Machine-learning estimates for possibly hypothetical materials.

With ML-r2SCAN+rVV10, we obtain for R-3 MgTiO3(01-12) on P6/mmm YB2(10-11) (remark: this method failed a lab check) a work of separation of 1.88 J/m².